Predictions of a model fitted to DFT for known or invented materials

Ca7Mg2Sb2Te6 [P-3m1], (10-11) surface | ML-r2SCAN+rVV10 | ionization potential: 4.24 eV